According to ML-r2SCAN+rVV10, amorphous N52Zn16P19H13 at 2.013 g/cm³ (remark: a learned potential made the glass) has a formation energy of -0.54 eV/atom.
At the ML-r2SCAN+rVV10 level, amorphous Ti56Hf25Ta19 oxide (remark: a learned potential made the glass) shows a formation energy of -3.34 eV/atom.
According to ML-r2SCAN+rVV10, amorphous Sr46Te35Se19 (remark: a learned potential made the glass) has a formation energy of -1.48 eV/atom.
At the ML-r2SCAN+rVV10 level, amorphous Ge27Si5Se43H25 (remark: a learned potential made the glass) shows a formation energy of -0.22 eV/atom.
At the ML-DFT-r2SCAN level, amorphous B64P25Co11 (remark: a learned potential made the glass) shows a formation energy of 0.03 eV/atom.
At the ML-r2SCAN+rVV10 level, amorphous Si82Y18 at 2.433 g/cm³ (remark: a learned potential made the glass) shows a formation energy of -0.05 eV/atom.
According to ML-r2SCAN+rVV10, amorphous La96Hf4 oxide (remark: a learned potential made the glass) has a formation energy of -3.66 eV/atom.
At the ML-r2SCAN+rVV10 level, amorphous Ta63Si28W9 oxide (remark: a learned potential made the glass) shows a formation energy of -2.92 eV/atom.
According to ML-r2SCAN+rVV10, amorphous La-H-Co (31 at.% H and 27 at.% Co, balance La, 2.368 g/cm3) (remark: a learned potential made the glass) has a formation energy of -0.18 eV/atom.
According to ML-r2SCAN+rVV10, amorphous lanthanum magnesium oxide (La<sub>0.73</sub>Mg<sub>0.27</sub>O<sub>1.365</sub>) (remark: a learned potential made the glass) has a formation energy of -3.44 eV/atom.
At the ML-r2SCAN+rVV10 level, amorphous HfZrMgSiON (21.9 at.% Hf, 7.3 at.% Zr, 5.8 at.% Mg, 1.5 at.% Si, 56.6 at.% O and 7 at.% N) (remark: a learned potential made the glass) shows a formation energy of -3.35 eV/atom.
According to ML-r2SCAN+rVV10, amorphous hafnium zirconium lanthanum oxide (Hf<sub>0.62</sub>Zr<sub>0.2</sub>La<sub>0.18</sub>O<sub>1.91</sub>) (remark: a learned potential made the glass) has a formation energy of -3.75 eV/atom.
At the ML-r2SCAN+rVV10 level, amorphous Ga22S48Se30 (remark: a learned potential made the glass) shows a formation energy of -0.27 eV/atom.
At the ML-r2SCAN+rVV10 level, amorphous gallium niobium hafnium oxide (Ga<sub>0.49</sub>Nb<sub>0.29</sub>Hf<sub>0.22</sub>O<sub>1.9</sub>) (remark: a learned potential made the glass) shows a formation energy of -2.69 eV/atom.
According to ML-r2SCAN+rVV10, amorphous Hf-Si-Ta (26 at.% Si and 9 at.% Ta, balance Hf) (remark: a learned potential made the glass) has a formation energy of -0.34 eV/atom.
At the ML-r2SCAN+rVV10 level, amorphous Sb-C-H (30 at.% C and 9 at.% H, balance Sb, 2.418 g/cm3) (remark: a learned potential made the glass) shows a formation energy of 0.28 eV/atom.
At the ML-DFT-r2SCAN level, amorphous Fe-W-P-Ta (16 at.% W, 15 at.% P and 7 at.% Ta, balance Fe) (remark: a learned potential made the glass) shows a formation energy of 0.03 eV/atom.
At the ML-r2SCAN+rVV10 level, amorphous Sb-S-Si (34 at.% S and 9 at.% Si, balance Sb) (remark: a learned potential made the glass) shows a formation energy of -0.17 eV/atom.
According to ML-DFT-r2SCAN, amorphous Y-B-Co (38 at.% B and 17 at.% Co, balance Y) (remark: a learned potential made the glass) has a formation energy of -0.17 eV/atom.
At the ML-r2SCAN+rVV10 level, amorphous Si-Te-Ge (23 at.% Te and 13 at.% Ge, balance Si) (remark: a learned potential made the glass) shows a formation energy of 0.15 eV/atom.
According to ML-DFT-r2SCAN, amorphous Fe-Al-Ta-Co (13 at.% Al, 10 at.% Ta and 6 at.% Co, balance Fe) (remark: a learned potential made the glass) has a formation energy of 0.04 eV/atom.
At the ML-r2SCAN+rVV10 level, amorphous AlBON (24.4 at.% Al, 20 at.% B, 34 at.% O and 21.7 at.% N) (remark: a learned potential made the glass) shows a formation energy of -2.16 eV/atom.
According to ML-r2SCAN+rVV10, amorphous lutetium zinc germanium oxide (Lu<sub>0.62</sub>Zn<sub>0.2</sub>Ge<sub>0.18</sub>O<sub>1.49</sub>) (remark: a learned potential made the glass) has a formation energy of -2.97 eV/atom.
According to ML-r2SCAN+rVV10, amorphous Te-S-Hf (22 at.% S and 7 at.% Hf, balance Te) (remark: a learned potential made the glass) has a formation energy of -0.07 eV/atom.
According to ML-r2SCAN+rVV10, amorphous Si<sub>0.564</sub>C<sub>0.436</sub>:H (6 at.% H, 2.329 g/cm3) (remark: a learned potential made the glass) has a formation energy of 0.27 eV/atom.
According to ML-r2SCAN+rVV10, amorphous La56Hf24Zr20 oxide (remark: a learned potential made the glass) has a formation energy of -3.75 eV/atom.
At the ML-r2SCAN+rVV10 level, amorphous SiAlON (27.3 at.% Si, 16.7 at.% Al, 8.4 at.% O and 47.6 at.% N) (remark: a learned potential made the glass) shows a formation energy of -1.44 eV/atom.
According to ML-r2SCAN+rVV10, amorphous Na39Si34Al27 oxide (remark: a learned potential made the glass) has a formation energy of -2.86 eV/atom.
At the ML-r2SCAN+rVV10 level, amorphous tantalum lanthanum titanium oxide (Ta<sub>0.63</sub>La<sub>0.27</sub>Ti<sub>0.1</sub>O<sub>2.18</sub>) (remark: a learned potential made the glass) shows a formation energy of -3.30 eV/atom.
According to ML-r2SCAN+rVV10, amorphous Sr74Hf26 oxide (remark: a learned potential made the glass) has a formation energy of -3.28 eV/atom.
At the ML-r2SCAN+rVV10 level, amorphous lutetium aluminum germanium oxide (Lu<sub>0.47</sub>Al<sub>0.33</sub>Ge<sub>0.2</sub>O<sub>1.6</sub>) (remark: a learned potential made the glass) shows a formation energy of -3.15 eV/atom.
At the ML-r2SCAN+rVV10 level, amorphous HfSiZrON (33.4 at.% Hf, 4.4 at.% Si, 2 at.% Zr, 21.7 at.% O and 38.6 at.% N) (remark: a learned potential made the glass) shows a formation energy of -2.34 eV/atom.